Estimates from a network trained on simulations for real and hypothetical materials (not calculations)

ML-r2SCAN+D4 run on WS2I2 (I4/m), (310) surface finished: ionization potential = 5.77 eV